Within ML-r²SCAN, tetragonal Y₂RuPdC (P4/mmm, tetragonal) is found to have a d(log moment)/d(log volume) of 3.51.
tetragonal V₂NiPt₅ (I4/mmm, tetragonal) was studied in ML-r²SCAN, where its d(log moment)/d(log volume) equals 2.17.
rhombohedral Mn₂LaCeS₆ (R3, rhombohedral) was studied in ML-r²SCAN, where its d(log moment)/d(log volume) equals 0.29.
Within ML-r²SCAN, cubic V₆CoRh (Pm-3, cubic) is found to have a d(log moment)/d(log volume) of 7.53.
Within ML-r²SCAN, orthorhombic VNi₂ (Immm, orthorhombic) is found to have a d(log moment)/d(log volume) of 7.71.
monoclinic Ca₂TaVO₆ (P2₁/c, monoclinic) was studied in ML-r²SCAN+U, where its d(log moment)/d(log volume) equals 0.23.
hexagonal Ba₃V₂S₇ (P6₃, hexagonal) was studied in ML-r²SCAN+rVV10, where its d(log moment)/d(log volume) equals 0.21.
orthorhombic MnNi₁₄Si (Cmmm, orthorhombic) was studied in ML-r²SCAN, where its d(log moment)/d(log volume) equals 0.80.